These calculated values have been blurred a little, so none is exact

approximate HSE run on baddeleyite-type HfO2, defect pair of Sr on the Hf site and the Li interstitial (Sr_Hf–Li_i) (remark: the host may rearrange around Sr_Hf–Li_i(+2); a lower state of Sr_Hf–Li_i(+2) may be missing; the host may rearrange around Sr_Hf(+2)) finished: binding energy (positive if they attract) (Fermi level at the host's own trapped hole's level) = -0.39 eV